* I-43d Bi4Ge3O12(110) on top of I-42d CuInS2(110): ML-r2SCAN+rVV10 with HSE06 band edges VBO (Bi4Ge3O12 relative to CuInS2) -1.9 eV
* P63/m Si3N4(10-10) on R-3m B6O(01-12): ML-r2SCAN+rVV10 with HSE06 band edges VBO (Si3N4 relative to B6O) -1.0 eV
* Pnma LaRhO3(110) on top of P42/nmc ZrO2(100): ML-r2SCAN+rVV10 with HSE06 band edges VBO (LaRhO3 relative to ZrO2) 1.7 eV
* I41/amd ThCl4(101) on P-3m1 BaMg2Sb2(0001): ML-r2SCAN+rVV10 with HSE06 band edges VBO (ThCl4 relative to BaMg2Sb2) -4.2 eV
* Fd-3m C(100) on top of Pc Ag2ZnSiS4(010): ML-r2SCAN+rVV10 with HSE06 band edges VBO (C relative to Ag2ZnSiS4) 0.2 eV
* P63/mmc InSe(0001) on C2/c BiVO4(010): ML-r2SCAN+rVV10 with HSE06 band edges VBO (InSe relative to BiVO4) 2.0 eV
* R-3m KErTe2(10-11) on R-3m RbHoSe2(10-14): ML-r2SCAN+rVV10 with HSE06 band edges (remark: 4f levels left out) VBO (KErTe2 relative to RbHoSe2) 0.5 eV
* P-3m1 Ge2Sb2Te5(0001) on top of I-42d CuInSe2(103): ML-r2SCAN+rVV10 with HSE06 band edges VBO (Ge2Sb2Te5 relative to CuInSe2) 0.3 eV
* Ia-3d Y3Al5O12(110) on I-4 Cu2ZnSnS4(001), fit 2: ML-r2SCAN+rVV10 with HSE06 band edges VBO (Y3Al5O12 relative to Cu2ZnSnS4) -2.8 eV
* R-3c InF3(0001) on top of P63/mmc WSe2(0001): ML-r2SCAN+rVV10 with HSE06 band edges VBO (InF3 relative to WSe2) -5.3 eV
* Pm-3m BaZrO3(100) on top of R-3m CaGa2As2(10-14): ML-r2SCAN+rVV10 with HSE06 band edges VBO (BaZrO3 relative to CaGa2As2) -4.5 eV
* Fm-3m Xe(100) on top of F-43m CuI(110): ML-r2SCAN+rVV10 with HSE06 band edges VBO (Xe relative to CuI) -2.6 eV
* F-43m GaSb(100) on top of I-42m Cu2HgGeS4(001): ML-r2SCAN+rVV10 with HSE06 band edges VBO (GaSb relative to Cu2HgGeS4) 1.3 eV
* Pmc21 ScAlN2(100) [wurtzite (11-20)] on top of Pmn21 Cu2CdGeS4(110): ML-r2SCAN+rVV10 with HSE06 band edges VBO (ScAlN2 relative to Cu2CdGeS4) -0.4 eV
* P63mc ZnO(11-20) on top of Fm-3m Cs2PtCl6(100): ML-r2SCAN+rVV10 with HSE06 band edges VBO (ZnO relative to Cs2PtCl6) 0.7 eV
* Cm B4C(010) on top of Fm-3m PbSe(110): ML-r2SCAN+rVV10 with HSE06 band edges VBO (B4C relative to PbSe) -1.1 eV
* Pm-3m BaSnO3(110) on top of P-3m1 CaMg2Sb2(0001): ML-r2SCAN+rVV10 with HSE06 band edges VBO (BaSnO3 relative to CaMg2Sb2) -3.1 eV
* I-42m Zr3GeO8(001) on top of Pm-3m RbAu(110): ML-r2SCAN+rVV10 with HSE06 band edges VBO (Zr3GeO8 relative to RbAu) -3.9 eV
* P-4m2 InGaAs2(112) [zincblende (110)] on Cmcm Ta3N5(001): ML-r2SCAN+rVV10 with HSE06 band edges VBO (InGaAs2 relative to Ta3N5) 1.2 eV
* P4/mmm TlAlF4(001) on top of Pnma Sr2Si(001): ML-r2SCAN+rVV10 with HSE06 band edges VBO (TlAlF4 relative to Sr2Si) -4.3 eV
* F-43m GaSb(110) on top of P63mc CdSe(11-20): ML-r2SCAN+rVV10 with HSE06 band edges VBO (GaSb relative to CdSe) 1.4 eV
* Fm-3m CaO(100) on F-43m BAs(110): ML-r2SCAN+rVV10 with HSE06 band edges VBO (CaO relative to BAs) -0.3 eV
* F-43m InAs(110) on top of P42/mnm TiO2(101): ML-r2SCAN+rVV10 with HSE06 band edges VBO (InAs relative to TiO2) 2.3 eV
* I-42d AgGaTe2(110) on top of P-3m1 CaCd2Sb2(10-11): ML-r2SCAN+rVV10 with HSE06 band edges VBO (AgGaTe2 relative to CaCd2Sb2) -0.6 eV